Estimated by a model fitted to DFT

4H-SiC, F–Cl complex (F_Si–Clᵢ) | ML-HSE06 (remark: shallow levels aren't counted) | trap level E_t − E_v (0/-): 2.43 eV
monoclinic HfO2 (P21/c), vacancy of O next to interstitial Cr | ML-estimated HSE06 (remark: shallow levels aren't counted) | trap depth E_c − E_t (6+/5+): 5.05 eV
α-Al₂O₃, La–Sn complex (LaAl–SnAl) | estimated HSE06 | E_b ((La_Al-Sn_Al)³⁺ from La_Al²⁺ + Sn_Al⁺, energy cost of separating the pair): -0.4 eV
zinc-blende BAs, F–O complex (F_As–Oᵢ) | ML-predicted HSE06 | E_b ((F_As-Oᵢ)⁰ from F_As⁰ + Oᵢ⁰, energy cost of separating the pair): 1.55 eV
MgO (Fm-3m), S on O's site next to interstitial Cu | surrogate HSE06 | E_b (Fermi energy at the conduction band edge, energy cost of separating the pair): 0.71 eV
alpha-quartz SiO₂ (P3₂21), Ca–Ge complex (CaSi–GeSi) | ML-predicted HSE06 | E_b ((Ca_Si-Ge_Si)⁰ from Ca_Si⁰ + Ge_Si⁰, energy cost of separating the pair): 0.44 eV
bixbyite In₂O₃ (Ia3̄), Mg–Cl complex (Mg_In–Clᵢ) | surrogate HSE06 | E_b ((Mg_In-Clᵢ)⁰ from Mg_In⁻ + Clᵢ⁺, energy cost of separating the pair): 0.92 eV
wurtzite AlN (P6₃mc), Ga–H complex (Ga_N–Hᵢ) | ML-estimated HSE06 | E_b (Fermi energy at the conduction band edge, energy cost of separating the pair): -0.53 eV
ZnSe (F4̄3m), Feᵢ diffusion, zinc-blende, +1 charge state | surrogate r2SCAN | migration barrier: 0.32 eV
C (Fd-3m), Ga on C's site next to interstitial Ni | ML-estimated HSE06 | E_b (Fermi energy at the conduction band edge, energy cost of separating the pair): -0.13 eV
Si₂N₂O (Cmc2₁), Mn–P complex (MnSi–PO) | ML-estimated HSE06 (remark: shallow levels aren't counted) | trap level E_t − E_v (3+/2+): 0.48 eV
romarchite (SnO), Si–Si complex (SiO–SiO) | ML-estimated HSE06 | E_b (neutral pair from neutral constituents, energy cost of separating the pair): 1.28 eV
beta-Si₃N₄, P–Be complex (P_Si–Beᵢ) | estimated HSE06 | E_b (neutral pair from neutral constituents, energy cost of separating the pair): 2.85 eV
zinc-blende GaAs (F-43m), Si on Ga's site next to interstitial Co | surrogate HSE06 | E_b ((Si_Ga-Coᵢ)⁰ from Si_Ga⁺ + Coᵢ⁺ + 2 e⁻, energy cost of separating the pair): -0.2 eV
zinc-blende InP, Ag–Sr complex (AgIn–SrIn) | ML-estimated HSE06 | E_b (Fermi energy at mid-gap, energy cost of separating the pair): -0.2 eV
monoclinic ZrO₂ (P2₁/c), N–P complex (NO–PO) | ML-estimated HSE06 (remark: shallow levels aren't counted) | trap depth E_c − E_t (0/2-): 2 eV